Calculated results with some random noise added

According to approximate HSE06, the 1NN complex of Mg on the Al sublattice with a single F atom replacing O in theta-Al2O3 has an equilibrium binding energy at the valence band's top of 0.4 eV.

According to approximate HSE06, a nearest-neighbor pair of Si in place of one Al atom and a Mg atom occupying an Al site in w-AlN has a pair binding energy for a Fermi level at the conduction band's bottom of 0.48 eV.

At the approximate HSE06 level, a complex of substitutional F on the O sublattice and N in place of one O atom in wurtzite ZnO shows a location of ε(+1/0) above the valence band edge of 0.66 eV.

According to approximate HSE06, the 1NN complex of Ge on the Zr sublattice with substitutional N on the O site in monoclinic ZrO2 (remark: the host may rearrange around Ge_Zr–N_O(+7); Ge_Zr–N_O(+7) may not be converged) has a binding energy (positive if they attract) (Ge_Zr(+1) + N_O(+5) + h⁺ → Ge_Zr–N_O(+7)) of 1.61 eV.